Neural-network predictions for possibly hypothetical materials (not simulated directly).

- AlPSb (Sb fraction 0.25)/InGaP (In fraction 0.5) interface, coherently strained to (110)-oriented GaAs: ML-HSE06 with spin–orbit coupling (remark: this method failed a lab check) barrier height for electrons going from the first layer to the second layer 0.27 eV
- InGaAs (In fraction 0.75)/InGaAs (In fraction 0.5) interface, coherently strained to (001)-oriented In0.25Al0.75As: ML-HSE06 with spin–orbit coupling (remark: this method failed a lab check) barrier height for electrons going from the first layer to the second layer 0.16 eV